Crystal	Method	Remark	Static dielectric constant
glassy 29Y2O3-47.7HfO2-23.2TiO2 (mol%)	ML-r2SCAN meta-GGA	a learned potential made the glass	20.6
glassy 52La2O3-27Nb2O5-21P2O5 (mol%)	ML-r2SCAN meta-GGA	a learned potential made the glass	18.5
glassy 60ZnO-24.2GeO2-10.5TiO2-5.3Ga2O3 (mol%)	ML-r2SCAN meta-GGA	a learned potential made the glass	12.5
amorphous W83Ir17 oxynitride with 28% N	ML-r2SCAN meta-GGA	a learned potential made the glass	15.6
glassy 50.4In2O3-31.6WO3-18SrO (mol%)	ML-r2SCAN meta-GGA	a learned potential made the glass	16.1
amorphous Ti45Si21Ta21Sc13 oxide	ML-r2SCAN meta-GGA	a learned potential made the glass	17.0
glassy 66.7ZnO-18Ga2O3-15.3In2O3 (mol%)	ML-r2SCAN meta-GGA	a learned potential made the glass	13.3
amorphous Al52Na48 oxide	ML-r2SCAN meta-GGA	a learned potential made the glass	7.43
amorphous Sn52Ga36La8Hf4 oxide	ML-r2SCAN meta-GGA	a learned potential made the glass	14.6
amorphous B59P28Te13 oxide	ML-r2SCAN meta-GGA	a learned potential made the glass	6.10
amorphous Pb49Ba43Bi8 oxide	ML-r2SCAN meta-GGA	a learned potential made the glass	15.5
glassy 22.4B2O3-43.4SiO2-17.5Al2O3-16.8GeO2 (mol%)	ML-r2SCAN meta-GGA	a learned potential made the glass	4.65
amorphous Ba33Sb10Si8Se49	ML-r2SCAN meta-GGA	a learned potential made the glass	16.6
glassy Ta0.83Lu0.1La0.07O0.932N0.932	ML-r2SCAN meta-GGA	a learned potential made the glass	25.0
glassy 93.6HfO2-3.2Ta2O5-3.2La2O3 (mol%)	ML-r2SCAN meta-GGA	a learned potential made the glass	19.7
glassy 72.4Bi2O3-13.8PbO-13.8TiO2 (mol%)	ML-r2SCAN meta-GGA	a learned potential made the glass	25.6